Surrogate-model predictions

surrogate r2SCAN+rVV10 predicts that fcc Rh(111) deposited on orthorhombic LaRh(001) has a work of separation per unit area of 3.4 J/m2.

surrogate r2SCAN+rVV10 gives P2/c Lu2WO6(001) on Ama2 Sr2GeSe4(100) a work of separation per unit area of 0.9 J/m2.

surrogate r2SCAN+rVV10 predicts that D03 LaMg3(110) deposited on monoclinic Ta6S(10-1) has a work of separation per unit area of 2.5 J/m2.

surrogate r2SCAN+rVV10 predicts that Bi(0001) on BaF2(110) (fluorite structure) (remark: this method failed a lab check: a work of adhesion's change between two substrates) has an interface separation energy of 0.2 J/m2.

surrogate r2SCAN+rVV10 gives Pm-3m ScPd3(100) on Ibam V6Si5(010) a work of separation per unit area of 3.9 J/m2.

surrogate r2SCAN+rVV10 gives P4/nmm InBi(001) on I-42m Cu2ZnGeSe4(001) (remark: this method failed a lab check: work of separation) a work of separation per unit area of 0.4 J/m2.

surrogate r2SCAN+rVV10 predicts that tetragonal TiSb2(110) deposited on monoclinic CaGa4O7(100) (remark: this method failed a lab check: work of separation) has a work of separation per unit area of 1.7 J/m2.

surrogate r2SCAN+rVV10 predicts that cubic ScSe(100) deposited on trigonal La2O2S(01-11) (remark: this method failed a lab check: work of separation) has a work of separation per unit area of 1.2 J/m2.

surrogate r2SCAN+rVV10 predicts that P42/mnm NiF2(101) on P63/mmc WS2(0001) has a work of separation per unit area of 0.3 J/m2.

surrogate r2SCAN+rVV10 predicts that γ′-Cu3Al(001) deposited on tetragonal TiAlN2(110) [rock salt (100)] has a work of separation per unit area of 1.7 J/m2.

surrogate r2SCAN+rVV10 gives tetragonal Hf3Ge2(100) deposited on cubic Ar(100) (remark: this method failed a lab check: work of separation) a work of separation per unit area of 0.2 J/m2.

surrogate r2SCAN+rVV10 predicts that cubic YZn(100) deposited on rhombohedral NaLuS2(0001) (remark: this method failed a lab check: work of separation) has a work of separation per unit area of 0.6 J/m2.

surrogate r2SCAN+rVV10 gives cubic YbHg(100) deposited on orthorhombic HfSi2(010) a work of separation per unit area of 3 J/m2.

surrogate r2SCAN+rVV10 predicts that orthorhombic Pd3B(010) deposited on orthorhombic Ca2Ga2O5(010) (remark: this method failed a lab check: work of separation) has a work of separation per unit area of 1.4 J/m2.

surrogate r2SCAN+rVV10 gives Fm-3m HoS(100) on Fm-3m SnF3(100) (remark: this method failed a lab check: work of separation) a work of separation per unit area of 1.7 J/m2.

surrogate r2SCAN+rVV10 predicts that Pbcn Mo2C(111) on Fm-3m HoN(100) (remark: this method failed a lab check: work of separation) has a work of separation per unit area of 2.8 J/m2.

surrogate r2SCAN+rVV10 predicts that perovskite Ti3AlC(100) deposited on tetragonal Sr2Nb5O9(001) has a work of separation per unit area of 3.5 J/m2.

surrogate r2SCAN+rVV10 gives rhombohedral BaSiF6(10-10) deposited on cubic MnS(100) a work of separation per unit area of 0.4 J/m2.

surrogate r2SCAN+rVV10 predicts that hexagonal Zr3Al3C5(0001) deposited on fcc Pt(100) has a work of separation per unit area of 5 J/m2.

surrogate r2SCAN+rVV10 gives Pnma Nb2C(011) on Im-3m Fe(100) a work of separation per unit area of 3.6 J/m2.

surrogate r2SCAN+rVV10 gives body-centered tetragonal In(101) deposited on cubic CoAl2O4(111) (remark: this method failed a lab check: work of separation) a work of separation per unit area of 1.2 J/m2.

surrogate r2SCAN+rVV10 predicts that orthorhombic SrSnO3(001) deposited on cubic RbCl(110) has a work of separation per unit area of 0.6 J/m2.

surrogate r2SCAN+rVV10 gives tetragonal Zr9S2(001) deposited on cubic HfN(100) a work of separation per unit area of 3 J/m2.

surrogate r2SCAN+rVV10 predicts that rhombohedral NaInS2(10-14) deposited on tetragonal CuInS2(110) has a work of separation per unit area of 0.6 J/m2.